compound, space group, system, functional, remark, result
tetragonal LiYOBr2, #129, -, ML-r²SCAN, -, hole mass 2.2 m_e
monolayer platinum diselenide supported on indium(101), -, -, ML-r2SCAN+rVV10, -, unrelaxed work of separation 0.6 J/m²
Fm-3m strontium chloride (111)/Pnma molybdenum trioxide (100) junction, -, -, ML-r2SCAN+rVV10, this method failed a lab check, work of separation 0.2 J/m²
rhombohedral Ca6N2Te3, #167, -, ML-r2SCAN+rVV10, -, shear modulus 34 GPa
triclinic Ba8Sr4Ga9Pd6, #2, "neutral gallium monovacancy (VGa), gallium chemical potential at its upper limit", ML-r²SCAN, -, defect formation energy 1.2 eV
silver(111)/scheelite-type YLF(112), -, -, ML-r2SCAN+rVV10, this method failed a lab check, work of separation 0.4 J/m²
BaFeP2O7, P21/c, (100) surface, ML-r2SCAN+U, -, surface energy 0.6 J/m²
tetragonal NaMg2S4, #139, -, ML-r²SCAN, -, energy of formation -1.0 eV per atom